Machine-learning estimates, not calculations

formula	theory	remark	ideal work of separation [J/m²]
Pm-3m CoAl(110)/I4/mmm La2BiO2(101)	ML-estimated r²SCAN+rVV10	-	1.8
Pm-3m VIr3(100)/P6/mmm SrPd5(10-10)	ML-estimated r²SCAN+rVV10	-	4.7
P63/m Nb3S4(11-20)/Pnma ZrPtGe(001)	ML-estimated r²SCAN+rVV10	-	1.4
P63/mmc MnSb(10-11)/Cmcm YGe(010)	ML-estimated r²SCAN+rVV10	-	2
I41/a HfGeO4(001) on I-42m Zr3GeO8(001)	ML-estimated r²SCAN+rVV10	-	3.2
P63/mmc Nb2AlC(0001)/F-43m TmNiSb(110)	ML-estimated r²SCAN+rVV10	this method failed a lab check: work of separation	3.3
P63/mmc AlTi4N3(0001)/Pm-3m TbZn(110)	ML-estimated r²SCAN+rVV10	-	3.3
P63/mmc Tm(0001)/Pnnm Ti2Se(110)	ML-estimated r²SCAN+rVV10	-	2.9
P63/mmc Cr2AlC(0001)/I41/amd Mo2N(101)	ML-estimated r²SCAN+rVV10	-	5.3
Pm-3m TiRu(110)/P63/mmc BN(0001)	ML-estimated r²SCAN+rVV10	this method failed a lab check: work of separation	1.1
Fm-3m Na2O(110)/F-43m YNiSb(110)	ML-estimated r²SCAN+rVV10	-	1.1
Pna21 ZnSiN2(010)/Fm-3m BaS(100)	ML-estimated r²SCAN+rVV10	-	0.8